A fitted model's guesses for known or invented materials (not calculations).

ML-r2SCAN gives 2H-AgAlO2 (for T = 300 K) a phonon frequency at which cumulative κ_lat reaches 90% of the total of 370 cm⁻¹. ML-r2SCAN and r2SCAN+rVV10 predicts that Sc(PoO3)F [P21/c] has a R (below Eg) of 0.12. ML-r2SCAN+U predicts that a monoclinic PdGe2F6(021) slab [No. 14] has an estimated energy gap at the surface of 2.1 eV. ML-HSE06 gives tetragonal Cs4Pa2TlAgF16 [No. 119] an estimated minimum vertical band gap in the presence of SOC of 4.4 eV. ML-r2SCAN shifted to the HSE06 gap gives tetragonal Na2CaUF8 [No. 119] an ordinary refractive index at 589 nm of 1.5. ML-r2SCAN predicts that IrPd8PtAu8 [I-4m2] has an ε′(633 nm) of -12. ML-HSE06 with spin–orbit coupling predicts that the In0.75Ga0.25As0.625Sb0.375/InAs heterojunction, (001) orientation, at the in-plane lattice constant of InP0.1875Sb0.8125 has an estimated energy gap of the second layer of 0.11 eV. ML-r2SCAN gives trigonal Li9La9Ga4As13P3 [No. 143] a binding energy E_pol of a hole polaron of 20 meV.